Surrogate-model predictions

ZrO2 [P42/nmc], C migration by the interstitial mechanism, tetragonal, charge +2
functional: ML-predicted r²SCAN
migration barrier: 1.25 eV

monoclinic hafnia [P21/c], As–Cu complex (As_O–Cu_i)
functional: surrogate HSE06
binding energy (positive if they attract) (Fermi level at the conduction band's bottom): 0.72 eV

α-quartz germania [P3121], Br–P complex (Br_O–P_O)
functional: ML-estimated HSE06
remark: shallow levels aren't counted
transition level above valence band (+1/0): 2.69 eV

3C-SiC [F-43m], Be on Si's site next to Ge on C's site
functional: surrogate HSE06
binding energy (positive if they attract) (Be_Si(0) + Ge_C(+1) → Be_Si–Ge_C(+1)): 2.21 eV